Values estimated by a neural network (not calculations).

[ML-r2SCAN] In4ZnCdSe4S4 (space group No. 216): B0 = 66 GPa